Task: estimate the ML-r²SCAN result for AgMn(SeS4)2 (P-1).
Answer: G 11.4 GPa